Surrogate-model predictions for real and hypothetical materials (not first-principles results):

When ZnInSbTe (I212121, no. 24) (temperature: 300) is calculated with ML-r²SCAN, the κL (avg., isotopically pure, 300 K, r2SCAN-BTE) is 7 W m⁻¹ K⁻¹.

When Ni5Ge (Cmmm, no. 65) is calculated with ML-r²SCAN, the shear modulus G is 88 GPa.

When Ba2Ag6Ga3 (P-62m, no. 189) is calculated with ML-r²SCAN, the incompressibility is 53 GPa.

When La3CuGeS7 (P63, no. 173) is calculated with ML-r²SCAN, the conduction-band effective mass is 1.0 m₀.

When Ba2SrSb2 (P-3m1, no. 164) is calculated with ML-r2SCAN+rVV10 (remark: without LO-TO splitting), the top zone-centre optical mode is 121 cm^-1.

When a neutral Si vacancy defect in Zn2SiS4 (C2221, no. 20) (Si-rich) is calculated with ML-r²SCAN, the E_f is 4.9 eV.

We ran ML-r²SCAN on Ba3ThSe7 (Imm2, no. 44) and found that its predicted energy gap is 1.4 eV.

We ran ML-r²SCAN on crystalline AlV on an a-HfO2 substrate, with 7 interfacial O atoms per nm² (remark: a learned potential made the glass; this method failed a lab check) and found that its Φm,eff is 3.8 eV.

We ran ML-r2SCAN+rVV10 on a PbBr2(001) [Pnma]/GaAs(100) [F-43m] stack, coincidence cell 2 (remark: this method failed a lab check) and found that its interfacial work of separation is 0.4 J/m^2.

We ran ML-r2SCAN+rVV10 on amorphous Ge13Sb25Se62 (remark: a learned potential made the glass) and found that its formation energy relative to the pure elements is -0.2 eV per atom.

When interstitial Fe in FeP (F-43m) is calculated with ML-r2SCAN with HSE06 band edges (remark: further charges may be stable), the (+/0) defect level above the top of the valence band is 1.1 eV.

When a (2 1 1)-oriented surface of Sc3CdN (Pm-3m, no. 221) is calculated with ML-RPBE, the E_ads(O) from RPBE is -3.4 eV.